ML estimates for possibly hypothetical materials (not calculations)

crystal	space group	method	remark	result
In8Te12S3	C2/c	ML-r2SCAN+rVV10	-	ΔH_f -0.41 eV/atom
TaAs2(20-1) contact to SeO2(100)	-	ML-r2SCAN+rVV10 with HSE06 band edges	this method failed a lab check	Φ_Bn 1.73 eV
MoTc on amorphous SiO2	-	ML-DFT-r2SCAN	a learned potential made the glass; this method failed a lab check	metal gate effective work function 4.05 eV
MgTiF5	C2/c, No. 15	ML-r2SCAN+U	-	electron band mass 12.3 mₑ